ML-r2SCAN predicts that RhRuCa$_{2}$ (space group P-6m2) has a bulk modulus of 63 GPa.